We used a machine-learned model to estimate what the named method would give for every value below; these are not calculations or measurements. Some random noise has been added.

Question: For substitutional Be located at the Ge(111)/Tl boundary (remark: an idealized interface), what is the solute segregation energy (energy with the dopant at its preferred interface site less that with it in the semiconductor) in surrogate r2SCAN? Answer: -0.1 eV.
In the surrogate r2SCAN description of a single Se atom replacing Si at the interface of Si(100) with an overlayer of Y2O3 (remark: an idealized interface; a learned potential made the glass), the minimum segregation energy (interface minus semiconductor interior, at the most favourable site) is -0.66 eV.
Going by surrogate r2SCAN, the solute segregation energy (energy with the dopant at its preferred interface site less that with it in the semiconductor) for a substitutional N atom at the boundary between Si(110) and a film of NiAl (CsCl type) (remark: an idealized interface) should be -2.27 eV.
For interstitial W at the interface of Ni2Si (Co2Si type) on Ge(111) (remark: an idealized interface), the surrogate r2SCAN segregation energy is about -3.8 eV.
Here the segregation energy per atom (most stable interface position minus a position inside the semiconductor) for a single S atom replacing Ge placed at the TiPt3-on-Ge(100) interface (remark: an idealized interface) is given by surrogate r2SCAN as -1.2 eV.
Next is an interface between EuSi2 (ThSi2 type) and Si(110) containing Ta at an interstitial site (remark: an idealized interface), where surrogate r2SCAN puts the interfacial segregation energy at -3.2 eV.
The entry for one Mn atom in an interstitial position at the interface of Si(110) with an overlayer of Er3Si5 (remark: an idealized interface) records the surrogate r2SCAN interfacial segregation energy (energy at the preferred interface site, taking the semiconductor interior as zero) as about -2.3 eV.
In this work, the solute segregation energy (energy with the dopant at its preferred interface site less that with it in the semiconductor) for the Ru interstitial at the interface between PtGa2 and Si(111) (remark: an idealized interface) at the surrogate r2SCAN level is about -1.59 eV.
Surrogate r2SCAN predicts the interfacial segregation energy (energy at the preferred interface site, taking the semiconductor interior as zero) for Al occupying one Si site at the Si(100) face beneath a layer of alpha-FeSi2 (remark: an idealized interface) to be about -1.8 eV.
If surrogate r2SCAN is used for a single S interstitial at the interface that SiGe(110) forms with LaGe (remark: an idealized interface), the resulting interface segregation energy (lowest-energy interface site minus semiconductor bulk site) is about -4.6 eV.
With surrogate r2SCAN, the dopant segregation energy for the Ga2O3/Si3Ge(001) heterointerface hosting an extra Cu atom between lattice sites (remark: an idealized interface; a learned potential made the glass) is -0.7 eV.
Our surrogate r2SCAN estimate of the dopant segregation energy (best interface site relative to the semiconductor interior, negative if the interface is preferred) for an extra Cu atom between lattice sites placed at the V3Ge-on-SiGe(110) interface (remark: an idealized interface) is -1.64 eV.
